Estimates for ideal, clean interfaces

We ran ML-predicted r2SCAN+rVV10 on a Zn(0001) coating on MoSi2(001) (remark: this method has passed no lab check, and failed one on pairs that react) and found that its W_sep is 1.9 J m-2.

When Ti(0001) on In2O3(01−12) (corundum structure) is calculated with ML-predicted r2SCAN+rVV10 (remark: this method failed a lab check: a work of adhesion's change between two substrates), the W_sep is 5 J m-2.

We ran ML-predicted r2SCAN+rVV10 on tetragonal Ti2N(111) with an α-Pt2Si(101) overlayer and found that its W_sep is 3.8 J m-2.

When L12 VIr3(111) with a rutile IrO2(101) overlayer is calculated with ML-predicted r2SCAN+rVV10, the W_sep is 3.8 J m-2.

We ran ML-predicted r2SCAN+rVV10 on monoclinic NbSe3(001) with a cubic Nb3Pt(110) overlayer and found that its W_sep is 3.3 J m-2.

We ran ML-predicted r2SCAN+rVV10 on P63/mmc Hf(10-11) on P63/mmc Co(0001) and found that its W_sep is 4.4 J m-2.

We ran ML-predicted r2SCAN+rVV10 on tetragonal BiOI(001) with a tetragonal V3B2(201) overlayer (remark: this method failed a lab check: work of separation) and found that its W_sep is 0.7 J m-2.

When hcp Os(0001) with a hexagonal Cd(10-10) overlayer is calculated with ML-predicted r2SCAN+rVV10, the W_sep is 2.7 J m-2.

We ran ML-predicted r2SCAN+rVV10 on rhombohedral MgB9N(10-11) with a cubic Ge(100) overlayer and found that its W_sep is 2 J m-2.